Estimates from a network trained on simulations for possibly hypothetical materials (not first-principles results)

amorphous La<sub>2</sub>O<sub>3</sub>–Ta<sub>2</sub>O<sub>5</sub> (61 mol% La<sub>2</sub>O<sub>3</sub>, 39 mol% Ta<sub>2</sub>O<sub>5</sub>); ML-r2SCAN with HSE06's shift (remark: a learned potential made the glass; this method failed a lab check); estimated Tauc gap: 5.14 eV
amorphous Si34Zr33Mo18Al15 oxide; ML-r2SCAN with HSE06's shift (remark: a learned potential made the glass; this method failed a lab check); estimated Tauc gap: 4.31 eV
amorphous Sb31Ga13Ge7Te49; ML-r2SCAN with HSE06's shift (remark: a learned potential made the glass; this method failed a lab check); estimated Tauc gap: 0.58 eV
amorphous Si<sub>0.65</sub>Al<sub>0.31</sub>Ca<sub>0.04</sub>O<sub>1.16</sub>N<sub>0.43</sub>; ML-r2SCAN with HSE06's shift (remark: a learned potential made the glass; this method failed a lab check); estimated Tauc gap: 5.62 eV
amorphous La<sub>0.65</sub>Al<sub>0.35</sub>O<sub>0.66</sub>N<sub>0.56</sub>; ML-r2SCAN with HSE06's shift (remark: a learned potential made the glass; this method failed a lab check); estimated Tauc gap: 3.11 eV
amorphous Hf63Ba26Zr11 oxide; ML-r2SCAN with HSE06's shift (remark: a learned potential made the glass; this method failed a lab check); estimated Tauc gap: 5.43 eV
amorphous Al37Sr33Hf19Y11 oxide; ML-r2SCAN with HSE06's shift (remark: a learned potential made the glass; this method failed a lab check); estimated Tauc gap: 5.46 eV
amorphous Ag54B34Mg12 oxide; ML-r2SCAN with HSE06's shift (remark: a learned potential made the glass; this method failed a lab check); estimated Tauc gap: 2.84 eV
amorphous Ge<sub>8</sub>As<sub>22</sub>Se<sub>70</sub> (at.%); ML-r2SCAN with HSE06's shift (remark: a learned potential made the glass; this method failed a lab check); estimated Tauc gap: 1.66 eV
amorphous Bi49Ta30Zr21 oxide; ML-r2SCAN with HSE06's shift (remark: a learned potential made the glass; this method failed a lab check); estimated Tauc gap: 3.84 eV
amorphous Sb<sub>43</sub>Se<sub>49</sub>S<sub>8</sub> (at.%); ML-r2SCAN with HSE06's shift (remark: a learned potential made the glass; this method failed a lab check); estimated Tauc gap: 1.32 eV
amorphous Sb55P34Zn11 oxide; ML-r2SCAN with HSE06's shift (remark: a learned potential made the glass; this method failed a lab check); estimated Tauc gap: 3.61 eV
amorphous Si<sub>8</sub>Se<sub>92</sub> (at.%); ML-r2SCAN with HSE06's shift (remark: a learned potential made the glass; this method failed a lab check); estimated Tauc gap: 1.54 eV
amorphous La<sub>0.55</sub>Al<sub>0.28</sub>Zr<sub>0.17</sub>O<sub>1.23</sub>N<sub>0.23</sub>; ML-r2SCAN with HSE06's shift (remark: a learned potential made the glass; this method failed a lab check); estimated Tauc gap: 3.86 eV
amorphous Mo56Al26Zr18 oxide; ML-r2SCAN with HSE06's shift (remark: a learned potential made the glass; this method failed a lab check); estimated Tauc gap: 4.10 eV
amorphous Si49Se39B12 oxide; ML-r2SCAN with HSE06's shift (remark: a learned potential made the glass; this method failed a lab check); estimated Tauc gap: 4.97 eV
amorphous Hf53Si32La15 oxide; ML-r2SCAN with HSE06's shift (remark: a learned potential made the glass; this method failed a lab check); estimated Tauc gap: 5.86 eV
amorphous Al82Mg13Ba5 oxynitride with 13% N; ML-r2SCAN with HSE06's shift (remark: a learned potential made the glass; this method failed a lab check); estimated Tauc gap: 4.85 eV
amorphous SiO<sub>2</sub>–Na<sub>2</sub>O–GeO<sub>2</sub> (67.4 mol% SiO<sub>2</sub>, 14.3 mol% Na<sub>2</sub>O, 18.3 mol% GeO<sub>2</sub>); ML-r2SCAN with HSE06's shift (remark: a learned potential made the glass; this method failed a lab check); estimated Tauc gap: 5.44 eV
amorphous Ge<sub>28</sub>As<sub>11</sub>Sb<sub>18</sub>Te<sub>43</sub> (at.%); ML-r2SCAN with HSE06's shift (remark: a learned potential made the glass; this method failed a lab check); estimated Tauc gap: 0.46 eV
amorphous B66Al22N8Si4 oxide; ML-r2SCAN with HSE06's shift (remark: a learned potential made the glass; this method failed a lab check); estimated Tauc gap: 6.52 eV
amorphous ZrO<sub>2</sub>–P<sub>2</sub>O<sub>5</sub>–TiO<sub>2</sub> (67.1 mol% ZrO<sub>2</sub>, 15.6 mol% P<sub>2</sub>O<sub>5</sub>, 17.3 mol% TiO<sub>2</sub>); ML-r2SCAN with HSE06's shift (remark: a learned potential made the glass; this method failed a lab check); estimated Tauc gap: 4.50 eV
amorphous Nb<sub>17</sub>Si<sub>46</sub>Se<sub>37</sub> (at.%); ML-r2SCAN with HSE06's shift (remark: a learned potential made the glass; this method failed a lab check); estimated Tauc gap: 1.64 eV
amorphous SiO<sub>2</sub>–Al<sub>2</sub>O<sub>3</sub>–MgO (63.4 mol% SiO<sub>2</sub>, 24.2 mol% Al<sub>2</sub>O<sub>3</sub>, 12.4 mol% MgO); ML-r2SCAN with HSE06's shift (remark: a learned potential made the glass; this method failed a lab check); estimated Tauc gap: 6.23 eV
amorphous SnO<sub>2</sub>-Ga<sub>2</sub>O<sub>3</sub>-In<sub>2</sub>O<sub>3</sub> (molar ratio 87:10.2:2.8); ML-r2SCAN with HSE06's shift (remark: a learned potential made the glass; this method failed a lab check); estimated Tauc gap: 2.26 eV
amorphous As17Al11Se72; ML-r2SCAN with HSE06's shift (remark: a learned potential made the glass; this method failed a lab check); estimated Tauc gap: 1.52 eV
amorphous Ge<sub>11</sub>Sb<sub>19</sub>Te<sub>70</sub> (at.%); ML-r2SCAN with HSE06's shift (remark: a learned potential made the glass; this method failed a lab check); estimated Tauc gap: 0.54 eV
amorphous W<sub>0.58</sub>La<sub>0.42</sub>O<sub>1.81</sub>N<sub>0.37</sub>; ML-r2SCAN with HSE06's shift (remark: a learned potential made the glass; this method failed a lab check); estimated Tauc gap: 3.80 eV
amorphous Al51Si40Y9 oxide; ML-r2SCAN with HSE06's shift (remark: a learned potential made the glass; this method failed a lab check); estimated Tauc gap: 6.33 eV
amorphous Nb62Ti38 oxide; ML-r2SCAN with HSE06's shift (remark: a learned potential made the glass; this method failed a lab check); estimated Tauc gap: 4.09 eV
amorphous HfO<sub>2</sub>–Al<sub>2</sub>O<sub>3</sub>–SiO<sub>2</sub>–La<sub>2</sub>O<sub>3</sub> (64.1 mol% HfO<sub>2</sub>, 25 mol% Al<sub>2</sub>O<sub>3</sub>, 7.7 mol% SiO<sub>2</sub>, 3.2 mol% La<sub>2</sub>O<sub>3</sub>); ML-r2SCAN with HSE06's shift (remark: a learned potential made the glass; this method failed a lab check); estimated Tauc gap: 5.79 eV
amorphous Si64Co24P12 oxide; ML-r2SCAN with HSE06's shift (remark: a learned potential made the glass; this method failed a lab check); estimated Tauc gap: 4.85 eV